Estimates, from a fitted model

# ML-estimated bulk modulus B [gigapascals]; ML-estimated enthalpy of formation ΔH_f [eV/atom]
ErCO3F, 120, -3.0
Pb6Zn3Nb4O19, 110, -2.1
NbAlPdC, 180, -0.53
Mn2LaSrO6, 160, -2.8
AlBrCl6, 7.0, -1.0
Cd0.95As0.05, 50, -0.01
Sm1.95Bi0.05Ir2O7, 200, -2.3
Mg2SrNaF7, 71, -3.8
Cs2Se, 14, -1.3
LiAl0.52Zn0.48, 45, -0.20
RuH, 260, 0.05
V2Lu, 90, 0.00
Y0.4Zr0.4F3.6, 46, -3.7
RbCoSe2O8, 33, -1.1
VEr3B2O10, 140, -3.3
Mg0.99Mn0.01O2H2, 41, -1.9
CoCd3, 80, 0.08
Nd2CBr2 (P-3m1, #164), 36, -1.5
Nb2Dy2O7, 170, -3.4
Dy3O5, 150, -3.9
Ir0.37Ru0.63, 320, -0.01
Hf2Ga2C, 140, -0.72
NiYP, 120, -1.3
LuGdO15Se3Te3, 46, -1.7
Mo3ZnCoO8, 170, -1.9
Rh2B3, 260, -0.29
MoMnLa4CO12, 110, -3.0
SiSO4, 26, -2.1
CeEuGe3, 65, -0.78
Ge2Nd2O7, 130, -2.9
Nb2Pd2O7, 110, -2.0
YbCeSi3SnS7, 47, -1.3